trigonal Ca5Y5Mg4Fe4 in P3m1, no. 156 by ML-PBEsol+SOC -> phonon-limited resistivity at 300 K 101 μΩ cm
orthorhombic Ac2Sc4Ni3N5 in Cmcm, no. 63 by ML-DFT-r2SCAN -> phonon-limited resistivity at 300 K 42.7 μΩ cm
Pt6InSn in Fm-3m by ML-DFT-PBEsol -> phonon-limited resistivity at 300 K 35.2 μΩ cm
orthorhombic Sc3MnGa2Co2Ni2 in Imm2, no. 44 by ML-DFT-r2SCAN -> phonon-limited resistivity at 300 K 52 μΩ cm